# Estimates from a network trained on simulations (not calculations)

Q: What does ML-r2SCAN meta-GGA give for monoclinic Hf2IrPd (space group C2/m)?
A: The formation energy is -0.9 eV/atom.

Task: estimate the ML model of the study of a defect (r2SCAN+rVV10, against HSE06's band edges, with one trapped carrier's self-interaction removed) result for a zinc-on-hafnium substitution in monoclinic PtHfS4 (space group P2/m) (remark: further charges may be stable).
Answer: formation energy of the defect with the Fermi level at mid-gap, under growth conditions that favour it 1.8 eV